# ML estimates

CdGa₂SiAs₄ (I-42m) was studied in ML-r²SCAN, where its zero point energy equals 34.9 meV/atom. A neutral vacant phosphorus site in CaP₂ (P2₁/c) (P-rich) was studied in ML-r²SCAN, where its unrelaxed formation energy equals 1.69 eV.